Surrogate-model predictions

| crystal | symmetry | case | method | remark | result |
|---|---|---|---|---|---|
| tungstenite (tungsten disulphide) | P6₃/mmc | Ni(W)-V(W) associate | ML-predicted HSE06 hybrid DFT | - | pair binding energy for Fermi energy at the valence band edge (positive if bound) 0.89 eV |
| beta-gallia | - | B(Ga)-Na(Ga) associate | ML-predicted HSE06 hybrid DFT | shallow levels aren't counted | charge-state transition level (0/1−) referenced to the VBM 1.25 eV |
| α-quartz silicon dioxide | P3₂21 | N(O)-Cuᵢ associate | ML-HSE06 hybrid DFT | - | pair binding energy for neutral pair from neutral constituents (positive if bound) 4.74 eV |
| HfZrO4 | Pc | O on Hf's site next to Sr on Hf's site, an ordered alloy | ML-HSE06 hybrid DFT | shallow levels aren't counted | charge-state transition level (3−/4−) referenced to the VBM 3.53 eV |
| 3C-carborundum | - | interstitial Ca (Caᵢ) diffusion, doubly positive | estimated r2SCAN meta-GGA | - | migration barrier 2.24 eV |
| α-aluminium oxide | R3̄c | C(O)-P(Al) associate | ML-predicted HSE06 hybrid DFT | - | pair binding energy for Fermi energy at the valence band edge (positive if bound) -3.17 eV |
| cubic scandium(III) oxide | - | As(O)-Nᵢ associate | ML-HSE06 hybrid DFT | - | pair binding energy for neutral pair from neutral constituents (positive if bound) 1.92 eV |
| In2O3 | Ia-3 | N migration by the interstitial mechanism, bixbyite, charge -1 | ML-HSE06 hybrid DFT | - | migration barrier 1.83 eV |
| beta-trisilicon tetranitride | - | Y(Si)-Feᵢ associate | ML-predicted HSE06 hybrid DFT | - | pair binding energy for neutral pair from neutral constituents (positive if bound) 3.38 eV |
| c-elemental silicon | - | Coᵢ-Naᵢ associate | ML-predicted HSE06 hybrid DFT | shallow levels aren't counted | charge-state transition level (1+/0) under the CBM 0.12 eV |
| 2H-molybdenum(IV) sulfide | P6₃/mmc | C(S)-Mg(Mo) associate | ML-HSE06 hybrid DFT | - | pair binding energy for C(S)¹⁻ + Mg(Mo)²⁻ ⇌ (C(S)-Mg(Mo))³⁻ (positive if bound) -0.12 eV |
| w-aluminium nitride | - | Ag(Al)-V(N) associate | estimated HSE06 hybrid DFT | - | pair binding energy for neutral pair from neutral constituents (positive if bound) 5.87 eV |
| HfO2 | Pca21 | Li on Hf's site next to interstitial H | ML-estimated HSE06 hybrid DFT | - | pair binding energy for neutral pair from neutral constituents (positive if bound) 5.38 eV |
| zircon-type hafnium orthosilicate | - | Be(Si)-F(O) associate | surrogate HSE06 hybrid DFT | - | pair binding energy for Be(Si)¹⁻ + F(O)¹⁺ ⇌ (Be(Si)-F(O))⁰ (positive if bound) 1.59 eV |
| sinoite (disilicon dinitride oxide) | - | As(N)-Ni(Si) associate | ML-predicted HSE06 hybrid DFT | - | pair binding energy for As(N)⁰ + Ni(Si)³⁻ ⇌ (As(N)-Ni(Si))³⁻ (positive if bound) 1.06 eV |
| monoclinic ZrO2 | P21/c | interstitial Cl next to interstitial Cr | ML-predicted HSE06 hybrid DFT | - | pair binding energy for Clᵢ¹⁺ + Crᵢ²⁺ ⇌ (Clᵢ-Crᵢ)³⁺ (positive if bound) 0.15 eV |